Estimated by a model fitted to DFT

[ML-estimated r²SCAN+rVV10] TaN(10-10) (P-6m2)/RhTe(10-10): work of separation (WoS) = 0.51 J m⁻²
[ML-estimated r²SCAN+rVV10] TiSb2(101)/Li2S(110) (remark: this method failed a lab check: work of separation): work of separation (WoS) = 0.75 J m⁻²
[ML-estimated r²SCAN+rVV10] ZrGe2(010)/SrAgP(10-10) (remark: this method failed a lab check: work of separation): work of separation (WoS) = 1.24 J m⁻²
[ML-estimated r²SCAN+rVV10] ZrSi2(010)/NiB(110): work of separation (WoS) = 3.57 J m⁻²
[ML-estimated r²SCAN+rVV10] Pnma Pt2Ge3(001) on I4/mmm In(001): work of separation (WoS) = 1.6 J m⁻²
[ML-estimated r²SCAN+rVV10] Mo(110)/SrMg2As2(10-11) (remark: this method failed a lab check: work of separation): work of separation (WoS) = 1.61 J m⁻²
[ML-estimated r²SCAN+rVV10] NbRh3(100)/hexagonal MoS2(0001) (remark: this method failed a lab check: work of separation): work of separation (WoS) = 1.87 J m⁻²
[ML-estimated r²SCAN+rVV10] Pb(001) on WO3(−101) (monoclinic tungsten trioxide structure) (remark: this method failed a lab check: a work of adhesion's change between two substrates): interfacial cleavage energy = 0.61 J m⁻²
[ML-estimated r²SCAN+rVV10] C2/m CoGe(001) on P-62m TaN(11-20): work of separation (WoS) = 2.52 J m⁻²
[ML-estimated r²SCAN+rVV10] β-Co(100)/Hf3Ge2(110): work of separation (WoS) = 4.49 J m⁻²
[ML-estimated r²SCAN+rVV10] Ac(111)/tetragonal MoO2(001): work of separation (WoS) = 2.46 J m⁻²
[ML-estimated r²SCAN+rVV10] IrO2(101)/Pt(111): work of separation (WoS) = 2.33 J m⁻²
[ML-estimated r²SCAN+rVV10] RuAl(110)/Sb2Te(0001): work of separation (WoS) = 1.78 J m⁻²
[ML-estimated r²SCAN+rVV10] Co2B(110)/Li(110): work of separation (WoS) = 2.63 J m⁻²
[ML-estimated r²SCAN+rVV10] Fm-3m Co(110) on P4/mmm MnIr(112): work of separation (WoS) = 4.4 J m⁻²
[ML-estimated r²SCAN+rVV10] V8N(110)/ZnGa2Te4(100) (remark: this method failed a lab check: work of separation): work of separation (WoS) = 2.16 J m⁻²
[ML-estimated r²SCAN+rVV10] IrGe4(0001)/Pd2Si(0001): work of separation (WoS) = 3.01 J m⁻²
[ML-estimated r²SCAN+rVV10] Cu3TaTe4(110)/KDyS2(10-14): work of separation (WoS) = 0.54 J m⁻²
[ML-estimated r²SCAN+rVV10] Ca3SnO(110)/CsAu(110): work of separation (WoS) = 0.74 J m⁻²
[ML-estimated r²SCAN+rVV10] TaAs2(20-1)/Ni3Ge(100): work of separation (WoS) = 3.79 J m⁻²
[ML-estimated r²SCAN+rVV10] P21 Te2O5(100) on I4/mmm Th2N2Te(101): work of separation (WoS) = 1.95 J m⁻²
[ML-estimated r²SCAN+rVV10] Ti3B4(001)/Ti2O(01-11): work of separation (WoS) = 2.41 J m⁻²
[ML-estimated r²SCAN+rVV10] Pnma Cr3C2(100) on I-42d CuInSe2(110) (remark: this method failed a lab check: work of separation): work of separation (WoS) = 2.37 J m⁻²
[ML-estimated r²SCAN+rVV10] Li(110) on NiSi2(110) (fluorite structure) (remark: this method has passed no lab check, and failed one on pairs that react): interfacial cleavage energy = 2.03 J m⁻²